Machine-learning estimates, not calculations

| compound | theory | work of interfacial separation [J/m2] |
|---|---|---|
| cubic TaN(100)/B27-TiB(101) interface | ML-estimated r²SCAN+rVV10 | 4.04 |